About these data: all values are estimated by a machine-learned model of the named method and are neither calculated nor measured. Some random noise has been added.

Note that the surrogate r2SCAN interfacial segregation energy (energy at the preferred interface site, taking the semiconductor interior as zero) for the Zr5Ge3 (Mn5Si3 type)/Si(110) interface with the Na_i defect (remark: an idealized interface) is -0.9 eV.
Applied to the Re/SiGe(110) interface with one As atom in place of a host Si atom (remark: an idealized interface), surrogate r2SCAN gives the best-site segregation energy (interface minus semiconductor interior) as about -0.92 eV.
According to surrogate r2SCAN, the segregation energy (minimum dopant energy over interface sites minus its energy within the semiconductor) for the B-on-Si substitution at the interface that Si(001) forms with HfGe (FeB type) (remark: an idealized interface) equals about -1.4 eV.
The short answer is that the surrogate r2SCAN segregation energy (best interface site versus semiconductor bulk, negative values favour pile-up) for substitutional N at the boundary between Si(110) and a film of ZrVSi (relaxed from COD 9008332) (remark: an idealized interface) is -2.8 eV.
The dopant segregation energy (best interface site relative to the semiconductor interior, negative if the interface is preferred) for a single H interstitial placed at the amorphous Y0.8Sr0.2O1.4-on-Si(001) interface (remark: an idealized interface; a learned potential made the glass), according to surrogate r2SCAN, is about -0.3 eV.
Result for an interstitial Cr atom sitting between the La5Si3 film and the Si(001) surface (remark: an idealized interface), surrogate r2SCAN level, dopant segregation energy: -1.8 eV.
For Zn on a host lattice site sitting between the NbAl3 (D022) film and the Si(001) surface (remark: an idealized interface), the interface segregation energy (referenced to the dopant inside the semiconductor, negative if the best interface site attracts it) expected from surrogate r2SCAN is -1.9 eV.
The entry for S substituting for Si at the Si(110) face beneath a layer of TiIr (remark: an idealized interface) records the surrogate r2SCAN interfacial segregation energy (energy at the preferred interface site, taking the semiconductor interior as zero) as -2.2 eV.
If surrogate r2SCAN is used for interstitial C placed at the YGe-on-Ge(001) interface (remark: an idealized interface), the resulting segregation energy (best interface site versus semiconductor bulk, negative values favour pile-up) is -2.9 eV.
In this work, the interface segregation energy (referenced to the dopant inside the semiconductor, negative if the best interface site attracts it) for the Cr/Ge(111) heterointerface hosting Sn at a site normally held by Ge (remark: an idealized interface) at the surrogate r2SCAN level is -0.2 eV.
Modelling an interface between TaGe2 and Si(110) containing Mn at an interstitial site (remark: an idealized interface) with surrogate r2SCAN, one finds that the segregation energy (dopant energy at the best interface site minus that inside the semiconductor) is about -2.33 eV.
Going by surrogate r2SCAN, the segregation energy (best interface site versus semiconductor bulk, negative values favour pile-up) for Pd5B2 on Si(001) with Mg occupying one Si site at the interface (remark: an idealized interface) should be about -3.78 eV.
